Rough figures, taken from calculations and perturbed at random.

In the case of In in place of Ge or Si at the interface of Si0.5Ge0.5 on Si(110) (1.19×10¹⁴ per cm²) (remark: the alloy is an ordered stand-in), the E(impurity at interface) − E(impurity in bulk Si) from approximate r2SCAN meta-GGA is -0.15 eV.
For B migration by the vacancy mechanism in Sc2O3 (Ia-3, bixbyite, on Sc's site, paired with a vacancy of Sc, charge -3), we find the approximate r2SCAN meta-GGA migration barrier for 3D diffusion to be 2.79 eV.
For the CdSe–CdSe<sub>0.75</sub>S<sub>0.25</sub> heterointerface, strained to GaSb (001), we find the approximate HSE06+SOC E<sub>c</sub>(second layer) - E<sub>c</sub>(first layer) to be about 0.2 eV.
System: Hf<sub>i</sub> diffusion in ZrO<sub>2</sub> (P2<sub>1</sub>/c, monoclinic, doubly positive); functional: approximate HSE06 hybrid DFT; migration barrier along [1 0 0]: 2.1 eV.
For P on Si's site next to P on Si's site in diamond cubic Si (Fd-3m), approximate r2SCAN meta-GGA gives the E(+1/0) - E<sub>VBM</sub> as 0.7 eV.
With exchange and correlation described by approximate r2SCAN+rVV10 with HSE06 band edges, the E<sub>v</sub>(film) - E<sub>v</sub>(substrate) for OsSb<sub>2</sub>(010) grown on Sc<sub>2</sub>S<sub>3</sub>(001) is 0.46 eV.
